| Formula | Space group | System | Functional | Formation energy [eV] |
|---|---|---|---|---|
| SnMnVO4 | Pnma | neutral O-site vacancy, O-rich | ML-r2SCAN+U | 4.51 |
| Fe3Ga4 | C2/m | neutral Fe-site vacancy, Fe-rich | ML-r²SCAN | 0.84 |
| Bi3SbO6 | R-3m | neutral O-site vacancy, O-rich | ML-r2SCAN+rVV10 | 2.89 |
| FeCoB8 | Fdd2 | neutral Fe-site vacancy, Fe-rich | ML-r²SCAN | 1.85 |
| Ba5V4O15 | P-3m1 | neutral O-site vacancy, O-rich | ML-r²SCAN | 3.62 |
| Ca6Cr2PtW | Cmme | neutral W-site vacancy, W-rich | ML-r²SCAN | 0.89 |
| LiSr2BiTe | P63/mmc | neutral Te-site vacancy, Te-rich | ML-r²SCAN | 4.63 |
| Al2Pd3Rh | P-3m1 | neutral Rh-site vacancy, Rh-rich | ML-r²SCAN | 1.22 |
| Cu3GeO5 | P63/mmc | neutral Ge-site vacancy, Ge-rich | ML-r²SCAN | 6.90 |
| BiInS3 | Ama2 | neutral S-site vacancy, S-rich | ML-HSE06+D3 | 2.06 |
| Ba2LaAg5S6 | C2/m | neutral S vacancy, S-rich | ML-r²SCAN | 2.18 |
| Ru9Fe7Sb8 | Fm-3m | neutral Sb-site vacancy, Sb-rich | ML-r²SCAN | 2.96 |
| LaSi2 | I41/amd | neutral Si-site vacancy, Si-rich | ML-r²SCAN | 0.23 |
| Li3Al4AsS6 | R3 | neutral Al-site vacancy, Al-rich | ML-r²SCAN | 5.47 |
| Pb4InTe5 | I4/mmm | neutral Te vacancy, Te-rich | ML-r2SCAN+rVV10 | 1.54 |
| CaGe2O5 | C2 | neutral O vacancy, O-rich | ML-r²SCAN | 3.55 |
| TiRh3Ir2 | Cmmm | neutral Ir-site vacancy, Ir-rich | ML-r²SCAN | 2.02 |
| Pd2ZnSi2 | C2/m | neutral Si-site vacancy, Si-rich | ML-r²SCAN | 0.68 |
| KLiBe3O4 | I41/a | neutral O-site vacancy, O-rich | ML-r²SCAN | 7.35 |
| Hf2Ta2N3 | C2/m | neutral N-site vacancy, N-rich | ML-r²SCAN | 3.22 |
| WCo5Al4 | P4/mmm | neutral W-site vacancy, W-rich | ML-r²SCAN | 1.65 |
| CaY2Cu2AgIn3 | Amm2 | neutral Ca-site vacancy, Ca-rich | ML-r²SCAN | 2.37 |
| CuZn3O(PO4)2 | C2/m | neutral O-site vacancy, O-rich | ML-r²SCAN | 3.81 |
| La2Au4In3Sn | P-4m2 | neutral La-site vacancy, La-rich | ML-r²SCAN | 3.86 |